Values estimated by a neural network for real and hypothetical materials (not calculations)

| Formula | Symmetry | System | Method | Remark | Result |
|---|---|---|---|---|---|
| SrCd | Pm-3m, No. 221 | - | ML-r2SCAN | - | predicted electronic band gap 0.00 eV |
| Mn2Si3O9 | P21/c, No. 14 | - | ML-HSE06 | - | predicted electronic band gap 3.59 eV |
| Al2O3-Ta2O5-SiO2-TiO2 glass (32.4 mol% Ta2O5, 12.6 mol% SiO2 and 7.2 mol% TiO2, balance Al2O3) | - | - | ML-r2SCAN | a learned potential made the glass | energy of formation per atom -3.03 eV/atom |
| ordered Cs0.5K0.5TlBr2Cl2 | P31, No. 144 | - | ML-HSE06 | - | predicted electronic band gap 2.72 eV |
| Cu4SnTe5 | I-4, No. 82 | - | ML-r2SCAN+rVV10 | - | elastic shear modulus 19.2 GPa |
| amorphous Si68Y29Sr3 oxide | - | - | ML-r2SCAN | a learned potential made the glass | energy of formation per atom -3.18 eV/atom |
| CuMg2GaTe4(10-10) slab | R-3, No. 148 | - | ML-r2SCAN | - | E_vac − E_VBM 5.27 eV |
| C42H22N8O2 | C2, No. 5 | - | ML-r2SCAN+rVV10 | - | CBM effective mass 5.2 mₑ |
| Te64Ge14Sb13Y9 glass | - | - | ML-r2SCAN+rVV10 | a learned potential made the glass | ΔE_form -0.14 eV/atom |
| MoNSeO7 | P21/c, No. 14 | - | ML-r2SCAN | - | ion-clamped dielectric constant (r²SCAN) 3.43 |
| La3Co3Pd4 | R-3m | (0001) surface | ML-RPBE | - | E_ads of CO (RPBE) -1.63 eV |
| ZrGe2As4O14 | P21, No. 4 | neutral vacancy on the germanium sublattice (VGe), μ_Ge at the Ge-rich limit | ML-r2SCAN | - | defect formation energy 7.45 eV |
| amorphous SiO2/HfO2 with a mixed-oxide dipole layer (50% Ga, 50% Y) | - | - | ML-r2SCAN | a learned potential made the glass; this method failed a lab check; the HfO2 is largely crystalline | gate threshold voltage shift -0.173 V |
| S46Ge31As23 glass | - | - | an ML model of a learned potential | - | density (d) 3.44 g/cm³ |
| K2Ta4O11 | R-3c, No. 167 | neutral vacancy on the tantalum sublattice (VTa), μ_Ta at the Ta-rich limit | ML-r2SCAN | - | defect formation energy 15.58 eV |
| BaSrV6ZnO12 | P63/mmc, No. 194 | - | ML-r2SCAN | - | formation energy -2.66 eV/atom |